Estimates only: a machine-learned model predicted what each named method would give, and no value below is a calculation or measurement. Some random noise has been added.

For Sr on Ge's site next to interstitial Ni in zinc-blende SiGe (F-43m, an ordered alloy), ML-predicted HSE06 gives the E$_b$ for neutral pair from neutral constituents (positive if bound) as 2.45 eV.
If you need the binding energy (positive if they attract) (between neutral defects) for the molybdenum–vacancy pair (Mo_Si–V_Si) in Si, ML-predicted HSE06 gives about 2.74 eV.
Note that the ML-predicted r²SCAN segregation energy (energy change on moving the dopant from inside the semiconductor to its most stable interface site) for interstitial C at the interface of Si (001) with an overlayer of BaGe (remark: an idealized interface) is -1.60 eV.
Evaluating the segregation energy (dopant energy at the best interface site minus that inside the semiconductor) for a single Zn interstitial located at the Si (001)/PtGe2 boundary (remark: an idealized interface) with ML-predicted r²SCAN gives -2.5 eV.
Estimated relaxed separation work (lower of the values for leaving the impurity on the film or on the substrate) for the interface between Cd (0001) and LaOBr (001) (matlockite structure) containing Al at 0.12 monolayer coverage (remark: this method failed a lab check: a work of adhesion's change between two substrates) (ML-predicted r2SCAN+rVV10): 0.4 J/m².
For substitutional Zn at the interface that SiGe (110) forms with PdSi (remark: an idealized interface), the ML-predicted r²SCAN segregation energy (minimum dopant energy over interface sites minus its energy within the semiconductor) is -1.3 eV.
As for an interstitial Cr atom sitting between the W film and the SiGe (001) surface (remark: an idealized interface), the bulk-to-interface transfer energy (dopant energy at the best interface site minus that in the semiconductor) with ML-predicted r²SCAN comes out at -2.02 eV.
For a system consisting of a lithium interstitial paired with a silver atom occupying an indium lattice site (Li$_{i}$–Ag$_{In}$) in CuAu-I ordered In$_{0.5}$Ga$_{0.5}$As (ordered arrangement of the alloy atoms), the ML-predicted HSE06 association energy for neutral pair from neutral constituents (positive means attraction) is about 0.54 eV.
For a system consisting of one Ga atom in place of a host Ge atom at the junction of ZrGe2 and Ge (111) (remark: an idealized interface), the ML-predicted r²SCAN minimum segregation energy (interface minus semiconductor interior, at the most favourable site) is -0.4 eV.
The entry for the V_O-B_i associate in tetragonal zirconium silicate (I4_1/amd, #141) records the ML-predicted HSE06 E_bind (neutral defects, isolated defects minus complex) as about 2.2 eV.
